Estimated by a model fitted to DFT

Task: estimate the ML-estimated HSE06 result for the Ge_C-Co_i pair in 4H-SiC (P63mc).
Answer: pair binding energy for a Fermi level at mid-gap 0.23 eV

Q: What does ML-predicted HSE06 give for a nearest-neighbor pair of a vacancy on the molybdenum site and a Sr_Mo substitution in bulk 2H-MoS2?
A: The binding energy (positive if they attract) (Sr_Mo(-2) + v_Mo(-1) → Sr_Mo–v_Mo(-3)) is 1.18 eV.

Task: estimate the ML-HSE06 result for a nearest-neighbor pair of a Ni interstitial and Se replacing an O atom in rhombohedral LaAlO3 (R-3c).
Answer: binding energy (positive if they attract) (Se_O(+2) + Ni_i(+3) → Se_O–Ni_i(+5)) -0.31 eV

Task: estimate the estimated HSE06 result for a nearest-neighbor pair of interstitial chromium and arsenic at a silicon site in SiGe, ordered as zinc blende (the real alloy is random).
Answer: binding energy (Fermi level at the conduction band's bottom) 0.31 eV